A fitted model's guesses (not first-principles results)

ML-HSE06 hybrid DFT run on Li2W5S12 [P2, monoclinic], (231) surface plane, from the bulk band edges finished: ionization potential = 5.62 eV
ML-r²SCAN+rVV10 run on PtGeS4 [P2/m, monoclinic], (001) surface plane, from the bulk band edges finished: ionization potential = 6.32 eV
ML-r2SCAN meta-GGA run on KSbBr6 [R-3], (10-14) surface, from the bulk band edges finished: ionization potential = 7.11 eV
ML-r2SCAN meta-GGA run on Lu2ZnO4 [Pmn21, orthorhombic], (120) surface plane, from the bulk band edges finished: ionization potential = 5.57 eV
ML-r2SCAN meta-GGA run on strontium orthosilicate [Pnma, orthorhombic], (112) surface plane, from the bulk band edges finished: ionization potential = 5.60 eV
ML-r2SCAN meta-GGA run on NaSc2(SO4)2(OH)2 [C2/m, monoclinic], (001) surface plane, from the bulk band edges finished: ionization potential = 6.68 eV
ML-r2SCAN meta-GGA run on wurtzite-stannite Ag2ZnGeS4, (010) surface plane, from the bulk band edges finished: ionization potential = 5.53 eV
ML-r2SCAN meta-GGA run on cadmium aluminate [Fd-3m, cubic], (100) surface plane, from the bulk band edges finished: ionization potential = 6.16 eV
ML-r2SCAN meta-GGA run on AgAcS2 [R-3m, rhombohedral], (01-12) surface plane, from the bulk band edges finished: ionization potential = 5.39 eV
ML-r2SCAN meta-GGA run on AlScO3 [C2/m, monoclinic], (001) surface plane, from the bulk band edges finished: ionization potential = 7.45 eV
ML-HSE06 hybrid DFT run on Zn2ScAlSeS4 [R3m, rhombohedral], (0001) surface plane, from the bulk band edges finished: ionization potential = 5.99 eV
ML-r²SCAN+rVV10 run on Ba2Mg3Cd3Sn7As16 [P1, triclinic], (012) surface plane, from the bulk band edges finished: ionization potential = 4.73 eV
ML-r2SCAN meta-GGA run on GdHf7HO15 [P-1, triclinic], (120) surface plane, from the bulk band edges finished: ionization potential = 6.64 eV
ML-HSE06 hybrid DFT run on LaTe2As2Se4 [P-421m], (100) surface, from the bulk band edges finished: ionization potential = 5.49 eV
ML-HSE06 hybrid DFT run on dirubidium oxide [P42/mnm, tetragonal], (310) surface plane, from the bulk band edges finished: ionization potential = 2.24 eV
ML-r2SCAN meta-GGA run on Pb2Ag(VO4)2 [C2/m, monoclinic], (30-2) surface plane, from the bulk band edges finished: ionization potential = 6.34 eV